ML-r2SCAN gives the (100) facet of CuLu3O5 (Pm) an ionization energy of 4.75 eV.

ML-r2SCAN predicts that the (0001) facet of SnLiP (R3m) has an ionization energy of 3.36 eV.

ML-r2SCAN predicts that the (31-2) facet of Gd2O5C (C2/c) has an ionization energy of 6.13 eV.

ML-r2SCAN+rVV10 predicts that the (111) facet of Th2K2S5 (Cmcm) has an ionization energy of 5.09 eV.

ML-r2SCAN+rVV10 predicts that the (001) facet of SiS2 (P21/c) has an ionization energy of 6.73 eV.

ML-r2SCAN+rVV10 predicts that the (100) facet of Pt2Pd2Hf3S14 (P21) has an ionization energy of 6.04 eV.

ML-r2SCAN+rVV10 gives the (010) facet of Ti2Pb4Sb2O13 (Imm2) an ionization energy of 6.21 eV.

ML-r2SCAN+rVV10 predicts that the (11-20) facet of NbBiBa2O6 (R-3) has an ionization energy of 5.59 eV.

ML-r2SCAN+rVV10 predicts that the (120) surface of HgZn2S3 (Fdd2) has an ionization energy of 6.14 eV.

ML-r2SCAN gives the (102) facet of AlHg2AgTe4 (I-42m) an ionization energy of 5.35 eV.

ML-r2SCAN+rVV10 predicts that the (100) facet of In6MgBrF7 (P1) has an ionization energy of 4.82 eV.

ML-r2SCAN predicts that the (210) surface of LiBeSbO4 (Pnma) has an ionization energy of 6.95 eV.

ML-r2SCAN+rVV10 gives the (100) facet of SrCsAsTe3 (P21/c) an ionization energy of 3.82 eV.

ML-r2SCAN predicts that the (010) facet of Cs4SO5 (P-1) has an ionization energy of 2.60 eV.

ML-r2SCAN predicts that the (010) facet of Ag3SbSe4 (Pmn21) has an ionization energy of 5.45 eV.

ML-r2SCAN+rVV10 gives the (001) facet of SnRb2CaS4 (I-42m) an ionization energy of 4.69 eV.

ML-r2SCAN predicts that the (110) facet of Ti2Co2O7 (Fd-3m) has an ionization energy of 6.24 eV.

ML-r2SCAN gives the (10-1) facet of AsCrOS2 (C2/m) an ionization energy of 5.35 eV.

ML-r2SCAN gives the (013) surface of K2Ni3Se4 (Fddd) an ionization energy of 3.98 eV.

ML-r2SCAN gives the (100) facet of Al4MgO7 (C2/c) an ionization energy of 7.42 eV.

ML-r2SCAN+rVV10 predicts that the (130) surface of Pb15MnS48 (P1) has an ionization energy of 5.01 eV.

ML-r2SCAN gives the (041) facet of SrNaSi2O7 (Cmce) an ionization energy of 5.71 eV.

ML-r2SCAN predicts that the (100) facet of Ga2Mg3O6 (P21/c) has an ionization energy of 6.52 eV.

ML-r2SCAN predicts that the (101) facet of SnZr8Si7O32 (I-4) has an ionization energy of 6.94 eV.